crystal & symmetry & functional & result \\
\hline
Zn4MnS5 & Cm & ML-DFT (r2SCAN) & mh 1.57 m₀ \\
Ca2GeS4 & Cmmm & ML-r2SCAN+rVV10 & mh 0.96 m₀ \\
BeGeN2 & Pc & ML-r2SCAN+rVV10 & mh 1.11 m₀ \\
Cs2Cd3Br8 & Cmc2_1 & ML-r2SCAN+rVV10 & mh 3.7 m₀ \\
Be4Se3S & I4/mmm & ML-r2SCAN+rVV10, averaged at 300 K & ⟨mh*⟩ 0.56 m₀ \\
MgCr2SnO6 & C2/c & ML-DFT (r2SCAN) & mh 8.2 m₀ \\
CsCaNpCl6 & P6_3cm & ML-r2SCAN+rVV10 & mh 48 m₀ \\
LiH2SI & P2_1 & ML-r2SCAN+rVV10 & mh 1.70 m₀ \\
Cs5NaF6 & C2/m & ML-DFT (r2SCAN) & mh 4.0 m₀ \\
Cs4Rb3NaCl8 & P-3 & ML-r2SCAN+rVV10 & mh 8.6 m₀ \\
Ba2Sr2Sb3 & C2 & ML-r2SCAN+rVV10 & mh 1.05 m₀ \\
C18H16ClN2OP & P-1 & ML-r2SCAN+rVV10 & mh 12.5 m₀ \\
Mg2Al2Se3S2 & P-3m1 & ML-r2SCAN+rVV10 & mh 1.84 m₀ \\
LiCeCl5 & C2/c & ML-r2SCAN+rVV10 & mh 4.4 m₀ \\
ZnF2 & P4_2/mnm & ML-DFT (r2SCAN) & mh 2.34 m₀ \\
TiGe2O6 & P-3m1 & ML-DFT (r2SCAN) & mh 2.06 m₀ \\
LiCa2NH2 & Pnma & ML-DFT (r2SCAN) & mh 4.0 m₀ \\
OsIrGeAs3 & Pm & ML-r2SCAN+rVV10 & mh 0.46 m₀ \\
CaLuIO6 & P-31c & ML-DFT (r2SCAN) & mh 7.0 m₀ \\
K3Ho(PO4)2 & P2_1/m & ML-DFT (r2SCAN) & mh 10.0 m₀ \\
Ba12Li3Sb9Ru4O46 & Pbcn & ML-DFT (r2SCAN) & mh 12.6 m₀ \\
NaCo(WO4)2 & C2/m & ML-r2SCAN+U & mh 3.9 m₀ \\
Si14H13BClF2N3O & P-1 & ML-r2SCAN+rVV10 & mh 3.4 m₀ \\
RbAs4O6I & P21 & ML-r2SCAN+rVV10 & mh 1.56 m₀ \\
Cs2YAcSe4 & P2/m & ML-r2SCAN+rVV10 & mh 0.94 m₀ \\
Ca2InGaTe2S3 & Cmc2_1 & ML-DFT (r2SCAN) & mh 0.94 m₀ \\
Tl2SrMnCl6 & Pccm & ML-r2SCAN+U+rVV10 & mh 3.6 m₀ \\
CsBr4F & C2/m & ML-r2SCAN+rVV10 & mh 1.90 m₀ \\
Rb2Sr3PbBr10 & C2/m & ML-r2SCAN+rVV10 & mh 6.0 m₀ \\
Lu3Mg6Ag3Hg2S14 & C2 & ML-r2SCAN+rVV10 & mh 1.24 m₀ \\
PrScSnO5 & C2/c & ML-r2SCAN+U & mh 2.55 m₀ \\
Zr2TiSe6 & C2/m & ML-r2SCAN+rVV10 & mh 0.36 m₀ \\